BaAl2Ir2Pd (Pnma) by ML-r2SCAN+rVV10 → modulus of elasticity in shear 39.1 GPa